NaTa0.25Sb0.75O3/PbTiO3 heterojunction, coherently strained to (001)-oriented PbSnO3 | an ML model of a dielectric-dependent hybrid with spin–orbit coupling (remark: this method failed a lab check) | ΔEv (NaTa0.25Sb0.75O3 relative to PbTiO3): -1.47 eV
NaTa0.25Nb0.75O3/Ba0.5Pb0.5TiO3 on PbTiO3(001) | an ML model of a dielectric-dependent hybrid with spin–orbit coupling (remark: this method failed a lab check) | ΔEv (NaTa0.25Nb0.75O3 relative to Ba0.5Pb0.5TiO3): -0.99 eV
Sr0.5Pb0.5SnO3/Sr0.5Pb0.5HfO3 heterojunction, coherently strained to (001)-oriented PbSnO3 | an ML model of a dielectric-dependent hybrid with spin–orbit coupling (remark: this method failed a lab check) | ΔEv (Sr0.5Pb0.5SnO3 relative to Sr0.5Pb0.5HfO3): -0.35 eV
NaNbO3/BiScO3 on K0.5Ag0.5TaO3(001) | an ML model of a dielectric-dependent hybrid with spin–orbit coupling (remark: this method failed a lab check) | ΔEv (NaNbO3 relative to BiScO3): -0.73 eV